Output of a DFT surrogate for real and hypothetical materials

Q: What does ML-HSE06 + SOC give for Mg0.125Cd0.1875Zn0.6875O/In0.1875Al0.4375Ga0.375N on Cd0.1875Zn0.8125O(0001) (remark: this method failed a lab check)?
A: The conduction band offset ΔEc (positive if lower in the first layer) is 0.56 eV.

Task: estimate the ML-HSE06 + SOC result for the interface of In0.1875Al0.25Ga0.5625As0.375P0.625 with Al0.5Ga0.5As0.5Sb0.5, strained to GaSb (001) (remark: this method failed a lab check).
Answer: conduction band offset ΔEc (positive if lower in the first layer) 0.39 eV

Q: What does ML-HSE06 + SOC give for the interface of AlAs1−xSbx (x = 0.5) with In0.25Al0.625Ga0.125As0.375Sb0.625, strained to AlP (001) (remark: this method failed a lab check)?
A: The conduction band offset ΔEc (positive if lower in the first layer) is 0.10 eV.

Q: What does ML-HSE06 + SOC give for the interface of AlxGa1−xSb (x = 0.625) with In0.75Al0.25As0.125P0.875, strained to In0.875Al0.125As (001) (remark: this method failed a lab check)?
A: The conduction band offset ΔEc (positive if lower in the first layer) is -0.62 eV.

Q: What does ML-HSE06 + SOC give for Si0.6875Ge0.1875Sn0.125/Si0.9375Sn0.0625 on Si0.875Sn0.125(110) (remark: this method failed a lab check)?
A: The conduction band offset ΔEc (positive if lower in the first layer) is -0.11 eV.

Task: estimate the ML-HSE06 + SOC result for In0.625Al0.25Ga0.125As/Al0.25Ga0.75As0.375Sb0.625 on InAs0.8125P0.1875(110) (remark: this method failed a lab check).
Answer: conduction band offset ΔEc (positive if lower in the first layer) 0.51 eV

Task: estimate the ML-HSE06 + SOC result for In0.5Al0.0625Ga0.4375As/AlSb on GaSb(001) (remark: this method failed a lab check).
Answer: conduction band offset ΔEc (positive if lower in the first layer) 1.25 eV

Q: What does ML-HSE06 + SOC give for ZnO/In0.0625Al0.625Ga0.3125N on Al0.6875Ga0.3125N(10−10) (remark: this method failed a lab check)?
A: The conduction band offset ΔEc (positive if lower in the first layer) is 0.86 eV.

Q: What does ML-HSE06 + SOC give for the interface of In0.1875Ga0.8125As0.25Sb0.75 with In0.4375Al0.5625As0.25Sb0.75, strained to GaSb (001) (remark: this method failed a lab check)?
A: The conduction band offset ΔEc (positive if lower in the first layer) is 0.55 eV.

Q: What does ML-HSE06 + SOC give for the interface of AlAs1−xSbx (x = 0.5625) with In0.75Ga0.25As0.8125P0.1875, strained to Al0.875Ga0.125As (001) (remark: this method failed a lab check)?
A: The conduction band offset ΔEc (positive if lower in the first layer) is -0.52 eV.

Q: What does ML-HSE06 + SOC give for the interface of GaAs1−xPx (x = 0.9375) with AlxGa1−xP (x = 0.3125), strained to InP (001) (remark: this method failed a lab check)?
A: The conduction band offset ΔEc (positive if lower in the first layer) is 0.02 eV.

Q: What does ML-HSE06 + SOC give for the interface of GaSb with AlxGa1−xSb (x = 0.0625), strained to AlSb (001) (remark: this method failed a lab check)?
A: The conduction band offset ΔEc (positive if lower in the first layer) is 0.02 eV.